Estimated by a model fitted to DFT

We ran estimated r2SCAN+rVV10 on TaSe₃(10-1)/Hf₂S(0001) and found that its work of separation per unit area is 3.13 J m-2.

When P6/mmm LaGa2(0001) on P63/mcm Zr5Al3C(0001) is calculated with estimated r2SCAN+rVV10, the work of separation per unit area is 2.98 J m-2.

We ran estimated r2SCAN+rVV10 on P4/mbm Ta3B2(100) on P-6m2 NbN(10-10) and found that its work of separation per unit area is 3.68 J m-2.

When Pb(111)/zabuyelite-structured Li₂CO₃(001) is calculated with estimated r2SCAN+rVV10 (remark: this method failed a lab check: a work of adhesion's change between two substrates), the interface separation energy is 0.31 J m-2.

When Ti₂N(110)/TiSi₂(010) (Cmcm) is calculated with estimated r2SCAN+rVV10, the work of separation per unit area is 4.09 J m-2.

When Ti₂GaC(0001)/NbTe₄(111) is calculated with estimated r2SCAN+rVV10, the work of separation per unit area is 3.05 J m-2.

We ran estimated r2SCAN+rVV10 on Pmmn Cu3Al(100) on Cmc21 Al4CO4(110) (remark: this method failed a lab check: work of separation) and found that its work of separation per unit area is 1 J m-2.

We ran estimated r2SCAN+rVV10 on Mo₅Si₃(110)/AlInAs₂(100) [zincblende (110)] (remark: this method failed a lab check: work of separation) and found that its work of separation per unit area is 2.42 J m-2.

We ran estimated r2SCAN+rVV10 on WC(10-10)/VP(10-10) and found that its work of separation per unit area is 2.91 J m-2.

When Ca(001)/tungsten carbide-structured MoC(10−10) is calculated with estimated r2SCAN+rVV10 (remark: this method has passed no lab check, and failed one on pairs that react), the interface separation energy is 2.77 J m-2.

We ran estimated r2SCAN+rVV10 on WC(11-20)/VIr₃(100) and found that its work of separation per unit area is 5.58 J m-2.

When VNi₃(101)/NaCl(100) is calculated with estimated r2SCAN+rVV10 (remark: this method failed a lab check: work of separation), the work of separation per unit area is 0.98 J m-2.

We ran estimated r2SCAN+rVV10 on ErMg(110)/TaN(10-10) (P-62m) and found that its work of separation per unit area is 3.95 J m-2.

We ran estimated r2SCAN+rVV10 on NbAu₂(11-20)/CeO₂(111) (remark: this method failed a lab check: work of separation) and found that its work of separation per unit area is 2.03 J m-2.

When P63/mmc Ru(10-10) on Fm-3m LuS(100) is calculated with estimated r2SCAN+rVV10, the work of separation per unit area is 2.94 J m-2.

When HfC(100)/SrNb₄O₆(001) is calculated with estimated r2SCAN+rVV10, the work of separation per unit area is 1.23 J m-2.

When Mo₃Te₄(10-11)/Ca₄P₂O(001) is calculated with estimated r2SCAN+rVV10 (remark: this method failed a lab check: work of separation), the work of separation per unit area is 0.74 J m-2.

When PtS₂(0001)/BP(110) is calculated with estimated r2SCAN+rVV10, the work of separation per unit area is 0.3 J m-2.

We ran estimated r2SCAN+rVV10 on Sn(110)/HoHg(100) and found that its work of separation per unit area is 2.42 J m-2.

When Ni₂Si(001)/Ta₅Si₃(101) is calculated with estimated r2SCAN+rVV10, the work of separation per unit area is 4.53 J m-2.

When Cs(100)/AgGaSe₂(101) is calculated with estimated r2SCAN+rVV10 (remark: this method failed a lab check: work of separation), the work of separation per unit area is 1.12 J m-2.

We ran estimated r2SCAN+rVV10 on RuAl(110)/fluorite-structured ThO₂(111) (remark: this method failed a lab check: a work of adhesion's change between two substrates) and found that its interface separation energy is 1.27 J m-2.

When NbAs(103)/YPt₂(110) is calculated with estimated r2SCAN+rVV10, the work of separation per unit area is 2.59 J m-2.

When Pm-3m TaIr3(100) on Fm-3m Co(111) is calculated with estimated r2SCAN+rVV10, the work of separation per unit area is 5.25 J m-2.

We ran estimated r2SCAN+rVV10 on IrGe(011)/ScRh₃(100) and found that its work of separation per unit area is 3.54 J m-2.

When R-3m Ti8C5(01-12) on Fddd Sc2S3(001) is calculated with estimated r2SCAN+rVV10 (remark: this method failed a lab check: work of separation), the work of separation per unit area is 1.4 J m-2.

When Cmcm ZrSi2(010) on Fd-3m C(100) is calculated with estimated r2SCAN+rVV10 (remark: this method failed a lab check: work of separation), the work of separation per unit area is 5.14 J m-2.

We ran estimated r2SCAN+rVV10 on ZrH₂(101)/Zr₃AlN(021) and found that its work of separation per unit area is 2.87 J m-2.

When TaB(111)/ThNi₂(10-11) is calculated with estimated r2SCAN+rVV10, the work of separation per unit area is 3.76 J m-2.

We ran estimated r2SCAN+rVV10 on Ca(111)/N-terminated TaN(10−12) (tungsten carbide type) (remark: this method has passed no lab check, and failed one on pairs that react) and found that its interface separation energy is 2.7 J m-2.

When Fm-3m TiN(100) on Fd-3m LuRh2(100) is calculated with estimated r2SCAN+rVV10, the work of separation per unit area is 2.11 J m-2.

When P6/mmm HfB2(10-11) on P6422 TaSi2(0001) is calculated with estimated r2SCAN+rVV10, the work of separation per unit area is 3.81 J m-2.